1. Pd12Ti (#176), (0001) face: ML-RPBE ΔE_Cl (RPBE) -0.81 eV
2. Ni12O13 (#12), (20-1) face: ML-DFT-r2SCAN DFT-r2SCAN CH3 adsorption energy 0.42 eV
3. ordered BaMg0.25Zn0.75 (#123), (104) face: ML-RPBE ΔE_H (RPBE) -0.32 eV
4. ordered Ba0.2Ca0.8O (#166), (0001) face: an ML model of the study of adsorption in HSE06+D4 (starting from r2SCAN's structures) HSE06+D4 adsorption energy of fluorine -0.55 eV